Estimated by a model fitted to DFT

estimated r²SCAN+rVV10 run on I4/mcm Hf2Si(001) on Fm-3m Pt(100) finished: work of separation = 6.88 J/m²
estimated r²SCAN+rVV10 run on I41md NbAs(103) on P-3m1 Ag2F(01-11) finished: work of separation = 1.38 J/m²
estimated r²SCAN+rVV10 run on tetragonal SrGa4 (101) on a wolframite-type ZnWO4 (110) substrate (remark: this method failed a lab check: work of separation) finished: work of separation = 1.87 J/m²
estimated r²SCAN+rVV10 run on tetragonal Zr9S2 (001) on a trigonal CaIr2P2 (10-10) substrate (remark: this method failed a lab check: work of separation) finished: work of separation = 3.14 J/m²